Within ML-r2SCAN+rVV10, amorphous Ge42Si13Te45 (remark: a learned potential made the glass) is found to have a formation energy of 0.08 eV/atom.

Within ML-DFT (PBEsol), Zr3Tl2C2 (#164) is found to have a resistivity at 300 K of 19.5 μΩ cm.

Within ML-HSE06 + spin-orbit coupling, Si0.9375Ge0.0625/Al0.5625Ga0.4375As on GaAs(001) (remark: this method failed a lab check) is found to have a hole barrier from the first layer into the second of 0.24 eV.

Within ML-hybrid DFT (HSE06), Cs3Rb6Si4Ge2Rh9 (#2) is found to have an estimated band gap of 0.07 eV.